In4 K1 P3 S2 (P42/mmc) / ML-r2SCAN+rVV10 / cohesive energy of the solid: 3.44 eV/atom
Co2 Cu1 Ga4 (R-3m) / ML-DFT-r2SCAN / cohesive energy of the solid: 3.66 eV/atom
Si4 Ti3 Zr2 (Pnma) / ML-DFT-r2SCAN / cohesive energy of the solid: 5.84 eV/atom
Co2 Zn1 (Cmcm) / ML-DFT-r2SCAN / cohesive energy of the solid: 3.66 eV/atom